Machine-learning estimates for known or invented materials (not simulated directly).

With ML-HSE06 with spin-orbit coupling where it matters, we obtain for AgRhWO4 in Pnma, no. 62 (carriers: electrons) an electron effective mass m* of 0.96 m0.